Wherever a method is named below, the value is a machine-learned estimate of what it would give, not a calculation or measurement. Some random noise has been added.

For Cu(111) deposited over S at 11.6 atoms per nm² on TeO2(101) (paratellurite structure) (remark: not checked against measurements), the relaxed film-substrate work of separation at the surrogate r2SCAN level of theory is about 0.13 J/m².
Here the segregation energy (minimum dopant energy over interface sites minus its energy within the semiconductor) for interstitial Mn at the plane of contact between Ca5Au3 (relaxed from COD 1510483) and Ge(111) (remark: an idealized interface) is given by surrogate r2SCAN as -1.07 eV.
Using surrogate HSE06, we find that the pair binding energy (energy of the isolated neutral defects minus that of the neutral pair) for one Li atom in place of a host Zn atom immediately neighbouring the Cr_i defect in ZnS (F-43m) is about 3.9 eV.
As for Fe substituting for Ge paired with the Ni_i defect at nearest-neighbour distance in SiGe, the complex binding energy (sum of the two neutral formation energies minus that of the neutral pair) with surrogate HSE06 comes out at 1.90 eV.
The interface segregation energy (lowest-energy interface site minus semiconductor bulk site) for C occupying one Si site at the interface of La (fcc) on Si(111) (remark: an idealized interface), according to surrogate r2SCAN, is -0.95 eV.
The incremental interstitial binding energy obtained with surrogate HSE06 for the complex formed when the Cr interstitial joins a dopant-vacancy complex of composition N2V in Ge (Fd-3m) (remark: all defects neutral) is 3.2 eV.
